These calculated values have been blurred a little, so none is exact

* wurtzite ZnO (P63mc), Mg on Zn's site next to a vacancy of Zn: approximate HSE06 hybrid DFT binding energy (positive if they attract) (Fermi level at mid-gap) 0.21 eV
* HfO2 (Pca21), Si on Hf's site next to a vacancy of O: approximate HSE06 hybrid DFT binding energy (positive if they attract) (Si_Hf(-1) + v_O(0) → Si_Hf–v_O(-1)) 1.06 eV
* Si (silicon), O–N defect pair (Oᵢ–Nᵢ): approximate HSE06 hybrid DFT binding energy (positive if they attract) (between neutral defects) 0.92 eV
* InGaZnO₄ (IGZO) (P2/m, #10), W–Hf defect pair (W_{In}–Hf_{In}), long-range-ordered alloy: approximate HSE06 hybrid DFT (remark: Hf_In–W_In(+4) may not be converged) transition level above valence band (+4/+3) 1.84 eV
* monoclinic zirconia, La–Ge defect pair (La_{Zr}–Ge_{Zr}): approximate HSE06 hybrid DFT binding energy (positive if they attract) (Ge_Zr(-2) + La_Zr(-1) → Ge_Zr–La_Zr(-3)) -0.35 eV
* HfZrO4 (Pc), Sc on Hf's site next to Si on Hf's site, an ordered alloy: approximate HSE06 hybrid DFT (remark: the host may rearrange around Sc_Hf–Si_Hf(+1)) transition level below conduction band (+1/0) 4.62 eV
* GaSb (gallium antimonide), Si–Ga defect pair (Si_{Sb}–Ga_{Sb}): approximate HSE06 hybrid DFT binding energy (positive if they attract) (Fermi level at mid-gap) -0.4 eV
* zincblende boron nitride, vacancy–Be defect pair (V_{B}–Be_{B}): approximate HSE06 hybrid DFT (remark: Be_B–v_B(-4) may not be converged; Be_B–v_B can rearrange into a lower defect; v_B(-3) may not be converged) binding energy (positive if they attract) (Be_B(-1) + v_B(-3) → Be_B–v_B(-4)) -2.49 eV
* alpha-Al2O3 (R-3c), La on Al's site next to Ti on Al's site: approximate HSE06 hybrid DFT binding energy (positive if they attract) (La_Al(0) + Ti_Al(0) → La_Al–Ti_Al(0)) -0.11 eV
* GaAs (gallium arsenide), H–Ga defect pair (Hᵢ–Ga_{As}): approximate HSE06 hybrid DFT binding energy (positive if they attract) (Ga_As(0) + H_i(+1) → Ga_As–H_i(+1)) 1.29 eV
* GaN (gallium nitride), Mn–Li defect pair (Mn_{Ga}–Li_{Ga}): approximate HSE06 hybrid DFT transition level above valence band (0/-1) 1.69 eV
* C (carbon) (Fd-3m, #227), Sn–B defect pair (Sn_{C}–B_{C}): approximate HSE06 hybrid DFT binding energy (positive if they attract) (B_C(-1) + Sn_C(0) + 2 h⁺ → B_C–Sn_C(+1)) 2.61 eV
* 4H-silicon carbide, substitutional F impurity at the C site (F_{C}): approximate HSE06 hybrid DFT transition level above valence band (0/-1) 3.62 eV
* rutile germanium dioxide (P4₂/mnm, #136), vacancy–Sb defect pair (V_{O}–Sb_{Ge}): approximate HSE06 hybrid DFT transition level below conduction band (+3/+1) 2.48 eV
* AlN (aluminum nitride), Hf–Be defect pair (Hf_{Al}–Be_{Al}): approximate HSE06 hybrid DFT binding energy (positive if they attract) (Be_Al(0) + Hf_Al(+1) → Be_Al–Hf_Al(+1)) 0.28 eV
* Ge (germanium), S–Ga defect pair (S_{Ge}–Ga_{Ge}): approximate HSE06 hybrid DFT binding energy (positive if they attract) (Ga_Ge(-1) + S_Ge(0) → Ga_Ge–S_Ge(-1)) 1.03 eV
* molybdenite (molybdenum disulfide) (P6₃/mmc, #194), vacancy–W defect pair (V_{Mo}–W_{Mo}): approximate HSE06 hybrid DFT binding energy (positive if they attract) (between neutral defects) 0.08 eV
* SnO₂ (tin dioxide) (P4₂/mnm, #136), Zn hopping between interstitial positions, rutile, q = +2: approximate HSE06 hybrid DFT (remark: The lowest form's or the saddle's largest moves, in the smaller cell and then in HSE06, add up to over 0.8 Å, so HSE06's value is less sure) migration barrier (along [0 0 1]) 0.06 eV
* zircon-type hafnium silicate, Si–Al defect pair (Si_{Hf}–Al_{Si}): approximate HSE06 hybrid DFT (remark: Al_Si–Si_Hf can rearrange into a lower defect) binding energy (positive if they attract) (Al_Si(-1) + Si_Hf(-2) → Al_Si–Si_Hf(-3)) -0.58 eV
* hexagonal lanthanum oxide (P-3m1, #164), N–Ge defect pair (N_{O}–Ge_{La}): approximate HSE06 hybrid DFT binding energy (positive if they attract) (between neutral defects) 2.53 eV
* ZnSe (zinc selenide), diffusion of the Ga_{Zn}-V_{Zn} complex, q = -1: approximate r2SCAN meta-GGA migration barrier (in all three dimensions) 1.45 eV
* AlAs (aluminum arsenide), Si–Si defect pair (Si_{Al}–Si_{Al}): approximate HSE06 hybrid DFT binding energy (positive if they attract) (between neutral defects) 0.95 eV
* CdTe (cadmium telluride), vacancy–F defect pair (V_{Cd}–F_{Te}): approximate HSE06 hybrid DFT binding energy (positive if they attract) (F_Te(+1) + v_Cd(0) → F_Te–v_Cd(+1)) 0.51 eV
* cubic yttrium oxide, vacancy–Zr defect pair (V_{O}–Zr_{Y}): approximate HSE06 hybrid DFT binding energy (positive if they attract) (Zr_Y(-1) + v_O(-1) → Zr_Y–v_O(-2)) -0.17 eV
* 2H-WSe2 (P63/mmc), P on Se's site next to a vacancy of W: approximate HSE06 hybrid DFT (remark: P_Se–v_W(+1) can rearrange into a lower defect; P_Se–v_W can rearrange into a lower defect) binding energy (positive if they attract) (P_Se(0) + v_W(0) + h⁺ → P_Se–v_W(+1)) 1 eV
* beta-Ga2O3 (C2/m), S on O's site next to a vacancy of Ga: approximate HSE06 hybrid DFT (remark: S_O–v_Ga can rearrange into a lower defect; v_Ga can rearrange into a lower defect) binding energy (positive if they attract) (S_O(0) + v_Ga(-3) → S_O–v_Ga(-3)) 0.94 eV
* BeO (beryllium oxide) (P6₃mc, #186), Fe hopping between interstitial positions, wurtzite, q = 0, unpaired electrons: 2: approximate r2SCAN meta-GGA migration barrier (within the (0 0 1) plane) 0.84 eV
* CuAu-type InGaAs₂, S–S defect pair (S_{As}–S_{As}), long-range-ordered alloy: approximate HSE06 hybrid DFT binding energy (positive if they attract) (between neutral defects) -0.51 eV
* rhombohedral perovskite lanthanum aluminate, Si–Mg defect pair (Si_{Al}–Mg_{Al}): approximate HSE06 hybrid DFT transition level above valence band (+1/0) -0.15 eV
* bixbyite indium oxide (Ia-3, #206), N–Mo defect pair (N_{O}–Mo_{In}): approximate HSE06 hybrid DFT transition level above valence band (+2/+1) 2.27 eV
* low quartz (silica), N–Al defect pair (N_{O}–Al_{Si}): approximate HSE06 hybrid DFT binding energy (positive if they attract) (Fermi level at the conduction band's bottom) -1.98 eV
* β-silicon nitride (P6₃/m, #176), Ge–C defect pair (Ge_{Si}–C_{N}): approximate HSE06 hybrid DFT transition level below conduction band (0/-1) 3.31 eV